Estimates from a network trained on simulations for real and hypothetical materials:

ML-r2SCAN run on KMnO4 [Cmcm], at 300 K finished: wave-like tunneling share of κL in percent = 26.2
ML-r2SCAN run on AlCaGa2Pt4Ti [No. 31] finished: ρλ product along the best axis = 14.4 ×10⁻¹⁶ Ω m²
ML-r2SCAN run on SrMg2Tc2Sn2Ru2W8 [P1] finished: ε″ (interband, 0.75 eV) = 28.0
ML-r2SCAN run on CCoInN2 [No. 123] finished: 33 component of the elastic stiffness tensor in Voigt notation = 337 GPa
ML-r2SCAN run on Co14CuAu [P-6] finished: ε″ (interband, 1 eV) = 38.2
ML-r2SCAN+rVV10 run on CeCl6PtTl [No. 163] finished: electron density-of-states effective mass = 10.0 m₀
ML-r2SCAN+U run on bismuth magnesium titanate [No. 146] finished: average acoustic velocity = 2.57 km/s
ML-r2SCAN run on F6KLiRbRh [No. 216] finished: E = 68 GPa
ML-r2SCAN run on Ta2CuPt [P4mm] finished: density of states at the Fermi level = 0.505 per eV per atom
ML-r2SCAN run on TiZn6Re2Hg12Pd3 [P-6m2] finished: ρλ product along the best axis = 15.6 ×10⁻¹⁶ Ω m²
ML-r2SCAN run on Ag2GaLaSi [No. 129] finished: optical absorption per unit volume of a small spherical particle in water between 700 and 1350 nm = 7.74 μm²/μm³
ML-r2SCAN run on As2CdFe2S8Zn [No. 2], calculated at 300 K finished: constant-volume heat capacity = 1.74 MJ/(m³ K)
ML-r2SCAN+rVV10 and r2SCAN run on CaCu3SnP2S8 [P2/c] finished: polaronic binding energy of a conduction electron = 45 meV
ML-r2SCAN shifted to the HSE06 gap run on Cu2GaS3SeSi [No. 1] finished: limiting efficiency of a 0.5-micrometre-thick solar cell based on the direct absorption spectrum = 13.9 %
ML-r2SCAN run on Ti5ZnCo7Ni2Ir4 [P4/mmm] finished: 66 component of the elastic stiffness tensor in Voigt notation = 107.3 GPa
ML-r2SCAN run on LaSi2 [P63/mmc] finished: cohesive energy (E_coh) = 5.03 eV per atom